Learned estimates of DFT results for known or invented materials

crystal & symmetry & method & K$_{0}$ [GPa] \\
\hline
AgPdGe & P$\bar{6}$2m & ML-r²SCAN+rVV10 & 131 \\
YNbCrNiO$_{8}$ & I4$_{1}$md & ML-r²SCAN & 170 \\
AgSbSe & Pnma & ML-r²SCAN & 44 \\
LiCuO$_{2}$ & P6$_{3}$/m & ML-r²SCAN+U & 55 \\
Na$_{2}$YbWO$_{4}$(PO$_{4}$) & Ibca & ML-r²SCAN & 68 \\
LiAlCu7Si7 & C2/m & ML-GGA-PBEsol & 123 \\
Ho2Al2Pd & Immm & ML-r²SCAN & 86 \\
Sc$_{12}$Sn$_{3}$PPt$_{2}$Se$_{6}$ & Imm2 & ML-r²SCAN & 81 \\